Every entry in this file is a machine-learned estimate of what the listed functional would return, not a calculated or measured result. Some random noise has been added.

Q: What is the ML-estimated DFT-HSE06 binding energy for neutral pair from neutral constituents (energy released on pairing) for the Fe–Fe complex (Fe_i–Fe_i) in 3C-gallium phosphide? A: about 1.51 eV.
With ML-estimated DFT-HSE06, the association energy (energy released on pairing) for neutral pair from neutral constituents for a nearest-neighbor Ag$_{\mathrm{i}}$–C$_{\mathrm{i}}$ pair in hexagonal La$_{2}$O$_{3}$ (P$\bar{3}$m1) is 3.8 eV.
Density functional theory with ML-estimated DFT-HSE06 puts the complex binding energy (isolated defects minus complex) for neutral pair from neutral constituents for the Ti_Ga–Zn_Ga pair in beta-Ga₂O₃ (C2/m) at 3.7 eV.
The ML-estimated DFT-r2SCAN result for the relaxed work of separation (cost per unit area of detaching the film, with the impurity on the more favourable face) of the V(110)/polar orthorhombic hafnia-type ZrO$_{2}$(110) stack with 2.7 atoms of oxygen per square nanometre between the layers (remark: not checked against measurements) is 2.2 J m⁻².
